tetragonal KLiO(001) slab in P4/nmm | ML-r²SCAN | IP 1.8 eV
In3Ti/a-HfO2 interface, interfacial oxygen 7 nm⁻² | ML-r²SCAN (remark: a learned potential made the glass; this method failed a lab check) | effective work function 4.3 eV
ScNiGa2/GaN(10-10) metal-semiconductor junction | ML-r²SCAN | interfacial energy γ 0.6 J m-2
orthorhombic BaZnPtO4(101) slab in Imma, from the bulk band edges | ML-HSE06 | IP 3.3 eV
trigonal Na3CoSeF10 in P3m1 | ML-r2SCAN+U | ΔHf -2.4 eV atom⁻¹
glassy 67.5SiO2–20.5Al2O3–12TiO2 (mol%) | ML-HSE06 (remark: a learned potential made the glass) | predicted bandgap with tail states 4.5 eV
PdSn4/In2AsP(001) metal-semiconductor junction | ML-r2SCAN with HSE06 band edges (remark: this method failed a lab check) | Schottky barrier to the conduction band 0.0 eV
tetragonal RaNdCuO2(BO3) in P4bm, at 300 K | ML-r²SCAN | κL (isotopically pure) 3.1 W/m·K